Approximate values from a learned model (not first-principles results).

Fm-3m Co2FeGa(111) on Fm-3m NiSn2(111)
functional: ML-r²SCAN+rVV10
shortest nearest-neighbour distance across the interface: 2.47 Å

TaB₂ (10-12) on top of ScRh₃ (100)
functional: ML-r²SCAN+rVV10
shortest nearest-neighbour distance across the interface: 2.16 Å

P4/nmm PrOI(001) on Fm-3m Cu(111)
functional: ML-r²SCAN+rVV10
shortest nearest-neighbour distance across the interface: 2.83 Å

Ru (0001) on top of hexagonal CdS (10-10)
functional: ML-r²SCAN+rVV10
shortest nearest-neighbour distance across the interface: 2.35 Å

LiTa₃O₈ (010) on top of Ag₂SiS₃ (001)
functional: ML-r²SCAN+rVV10
shortest nearest-neighbour distance across the interface: 2.30 Å

AlP (110) on top of MgAl₂C₂ (10-11)
functional: ML-r²SCAN+rVV10
shortest nearest-neighbour distance across the interface: 2.00 Å

Cs₂ZrCl₆ (111) on top of rhombohedral Al₂O₃ (0001), coincidence cell 2
functional: ML-r²SCAN+rVV10
shortest nearest-neighbour distance across the interface: 2.52 Å

P63/mmc Pr(0001) on Pm-3m LaAlO3(100), fit 3
functional: ML-r²SCAN+rVV10
shortest nearest-neighbour distance across the interface: 2.45 Å

YF₃ (010) on top of GeSb₂Te₄ (0001)
functional: ML-r²SCAN+rVV10
shortest nearest-neighbour distance across the interface: 3.17 Å

Im-3m Na(100) on Cmc21 WP2(010)
functional: ML-r²SCAN+rVV10
shortest nearest-neighbour distance across the interface: 2.70 Å

PbF₂ (111) on top of hexagonal Si₃N₄ (0001)
functional: ML-r²SCAN+rVV10
shortest nearest-neighbour distance across the interface: 1.65 Å

Zr₃Te (110) on top of TiS₂ (0001)
functional: ML-r²SCAN+rVV10
shortest nearest-neighbour distance across the interface: 2.47 Å

RhSi (110) on top of hexagonal CdSe (10-10)
functional: ML-r²SCAN+rVV10
shortest nearest-neighbour distance across the interface: 2.34 Å

CsCl (110) on top of HgCdO₂ (100)
functional: ML-r²SCAN+rVV10
shortest nearest-neighbour distance across the interface: 2.86 Å

R3m MoS2(0001) on R-3 NaBiO3(0001)
functional: ML-r²SCAN+rVV10
shortest nearest-neighbour distance across the interface: 2.89 Å

trigonal Pr₂O₃ (0001) on top of HfSiO₄ (101)
functional: ML-r²SCAN+rVV10
shortest nearest-neighbour distance across the interface: 1.99 Å

GdSb (100) on top of Na₂Se (111)
functional: ML-r²SCAN+rVV10
shortest nearest-neighbour distance across the interface: 3.02 Å

KPrO₂ (0001) on top of PdS (001)
functional: ML-r²SCAN+rVV10
shortest nearest-neighbour distance across the interface: 2.81 Å

Pm-3m LaAlO3(110) on I-43d Bi4Si3S12(110)
functional: ML-r²SCAN+rVV10
shortest nearest-neighbour distance across the interface: 2.00 Å

CsCl (110) on top of BeTe (110)
functional: ML-r²SCAN+rVV10
shortest nearest-neighbour distance across the interface: 3.36 Å

Nb₆C₅ (110) on top of CuSbS₂ (001)
functional: ML-r²SCAN+rVV10
shortest nearest-neighbour distance across the interface: 2.09 Å

Ag₃Sn (001) on top of Mg₂SiO₄ (100)
functional: ML-r²SCAN+rVV10
shortest nearest-neighbour distance across the interface: 2.33 Å

MgF₂ (101) on top of GaSb (110), coincidence cell 2
functional: ML-r²SCAN+rVV10
shortest nearest-neighbour distance across the interface: 2.19 Å

C2/m TaTe2(20-1) on R-3 MgPdF6(01-12)
functional: ML-r²SCAN+rVV10
shortest nearest-neighbour distance across the interface: 2.72 Å

Ba₃As₁₄ (001) on top of Ta₂B (211)
functional: ML-r²SCAN+rVV10
shortest nearest-neighbour distance across the interface: 2.31 Å

Fm-3m NaCl(100) on Pn-3m Ag2O(110)
functional: ML-r²SCAN+rVV10
shortest nearest-neighbour distance across the interface: 2.26 Å

Fm-3m ScSe(100) on I41/amd SrCu2O2(100)
functional: ML-r²SCAN+rVV10
shortest nearest-neighbour distance across the interface: 1.99 Å

TaAs (103) on top of RuGe (100)
functional: ML-r²SCAN+rVV10
shortest nearest-neighbour distance across the interface: 2.37 Å

Pnma MoO3(100) on I-42d CdSnP2(100)
functional: ML-r²SCAN+rVV10
shortest nearest-neighbour distance across the interface: 2.00 Å

AuSn (10-11) on top of tetragonal BaTiO₃ (100)
functional: ML-r²SCAN+rVV10
shortest nearest-neighbour distance across the interface: 2.15 Å

Pna21 CdP2(100) on Fd-3m Ge(100)
functional: ML-r²SCAN+rVV10
shortest nearest-neighbour distance across the interface: 2.43 Å

Zr₂InN (0001) on top of TiTc (110)
functional: ML-r²SCAN+rVV10
shortest nearest-neighbour distance across the interface: 2.67 Å